Estimated by a model fitted to DFT

orthorhombic Ta3N5(001) on top of monoclinic PbTi3O7(100)
functional: estimated r2SCAN+rVV10
work of interfacial separation: 1.59 J m-2

P4/mmm TaRu(111) on Fm-3m CaF2(111)
functional: estimated r2SCAN+rVV10
remark: this method failed a lab check: work of separation
work of interfacial separation: 0.95 J m-2

monoclinic MoTe2(001) on top of cubic Ir(111)
functional: estimated r2SCAN+rVV10
work of interfacial separation: 1.68 J m-2

cubic ZrC(100) on top of cubic KBr(100)
functional: estimated r2SCAN+rVV10
remark: this method failed a lab check: work of separation
work of interfacial separation: 0.4 J m-2

Fm-3m Ir(111) on C2/c GdNbO4(010)
functional: estimated r2SCAN+rVV10
remark: this method failed a lab check: work of separation
work of interfacial separation: 1.04 J m-2

Li(110)/Co2Si-type Ni2Si(210) interface
functional: estimated r2SCAN+rVV10
remark: this method has passed no lab check, and failed one on pairs that react
work of separation (WoS): 2.35 J m-2

orthorhombic PtGe2(110) on top of cubic PbSe(100)
functional: estimated r2SCAN+rVV10
remark: this method failed a lab check: work of separation
work of interfacial separation: 0.59 J m-2

cubic Li2AgSb(110) on top of tetragonal CdZnTe2(100) [zincblende (110)]
functional: estimated r2SCAN+rVV10
work of interfacial separation: 0.96 J m-2

tetragonal Nb3Si(110) on top of W(100) (Pm-3n)
functional: estimated r2SCAN+rVV10
work of interfacial separation: 5.65 J m-2

Fm-3m KH(110) on Pnma GeSe(001)
functional: estimated r2SCAN+rVV10
work of interfacial separation: 0.82 J m-2

tetragonal TaRu(101) on top of trigonal Sc2C(10-10)
functional: estimated r2SCAN+rVV10
work of interfacial separation: 2.82 J m-2

tetragonal ZrS(001) on top of cubic Na2Te(111)
functional: estimated r2SCAN+rVV10
remark: this method failed a lab check: work of separation
work of interfacial separation: 0.26 J m-2

orthorhombic Cu2CdSiS4(110) on top of orthorhombic AlGaN2(110) [wurtzite (10-10)]
functional: estimated r2SCAN+rVV10
work of interfacial separation: 0.82 J m-2

hexagonal Be(0001) on top of orthorhombic Pt3Ge2(100)
functional: estimated r2SCAN+rVV10
work of interfacial separation: 3.47 J m-2

orthorhombic Pd3B(010) on top of cubic Rb2S(111)
functional: estimated r2SCAN+rVV10
remark: this method failed a lab check: work of separation
work of interfacial separation: 1.05 J m-2

cubic LaMg3(111) on top of hexagonal HfB2(10-11)
functional: estimated r2SCAN+rVV10
work of interfacial separation: 2.61 J m-2

hexagonal Sr(0001) on top of rhombohedral Al2O3(0001)
functional: estimated r2SCAN+rVV10
remark: this method failed a lab check: work of separation
work of interfacial separation: 1.89 J m-2

TiSi2(001) (Fddd) on top of orthorhombic RuGa2(010)
functional: estimated r2SCAN+rVV10
remark: this method failed a lab check: work of separation
work of interfacial separation: 3.68 J m-2

I41md NbAs(103) on Fm-3m Ir2P(110)
functional: estimated r2SCAN+rVV10
work of interfacial separation: 2.45 J m-2

Bi(0001)/rock salt-type NaF(110) interface
functional: estimated r2SCAN+rVV10
remark: this method failed a lab check: a work of adhesion's change between two substrates
work of separation (WoS): 0.21 J m-2

cubic Pd(111) on top of orthorhombic Hf3AlN(001)
functional: estimated r2SCAN+rVV10
work of interfacial separation: 4.84 J m-2

rhombohedral KLaTe2(11-20) on top of orthorhombic LaAsTe(001)
functional: estimated r2SCAN+rVV10
work of interfacial separation: 0.65 J m-2

rhombohedral Fe2O3(10-11) on top of rhombohedral Ga2O3(10-11)
functional: estimated r2SCAN+rVV10
work of interfacial separation: 2.74 J m-2

P42/mnm IrO2(100) on Fd-3m ZnAl2O4(110)
functional: estimated r2SCAN+rVV10
remark: this method failed a lab check: work of separation
work of interfacial separation: 2.48 J m-2